Estimates for ideal, clean interfaces

Within estimated r²SCAN+rVV10, the YSi(010) (Cmcm)/InGaZnO4(11-20) (R3m) interface (remark: this method failed a lab check: work of separation) is found to have a work of separation W_sep of 2.66 J m-2. Within estimated r²SCAN+rVV10, the interface between Cu3Au(111) and B-terminated TiB2(0001) (aluminium diboride structure) (remark: this method has passed no lab check, and failed one on pairs that react) is found to have a work of separation W_sep of 3.63 J m-2. P63/mmc CuS(0001) on Pm-3m ScRh3(111) was studied in estimated r²SCAN+rVV10, where its work of separation W_sep equals 2.95 J m-2. the SiC(110) (F-43m)/Sr2NI(10-14) (R-3m) interface was studied in estimated r²SCAN+rVV10, where its work of separation W_sep equals 1.57 J m-2.